All values below are estimates from a machine-learned model of what the named method would give, not calculations or measurements. Some random noise has been added.

Entry for the nearest-neighbour pair of a substitutional Mg atom and the Ni interstitial in Ge (remark: all defects neutral): surrogate HSE06 pairwise binding energy = 1.46 eV.
The surrogate r2SCAN value of the dopant segregation energy for Ti at an interstitial site located at the Si(111)/LaB6 boundary (remark: an idealized interface) is -1.4 eV.
Method: surrogate HSE06; property: association energy (energy released on pairing, with all species neutral); structure: one Hf atom in place of a host C atom directly beside an extra Co atom between lattice sites in C (Fd-3m); value: 2.44 eV.
The surrogate r2SCAN value of the relaxed adhesion energy (work per area to split the interface, minimized over which surface keeps the impurity) for a film of Mo(110) on rock salt-type ZrN(110) with an amount of C equivalent to 1.00 ML at the interface (remark: not checked against measurements) is about 3.10 J/m².
Checked the surrogate r2SCAN solute segregation energy (energy with the dopant at its preferred interface site less that with it in the semiconductor) for an extra Co atom between lattice sites at the interface of RhO2 on Si(110) (remark: an idealized interface) and got about -0.41 eV.
